Estimates for ideal, clean interfaces

{"formula": "Pm-3m CsBr(100) on P21/c NdSe2(100)", "xc": "ML-estimated r²SCAN+rVV10", "work of separation [J/m²]": 0.43}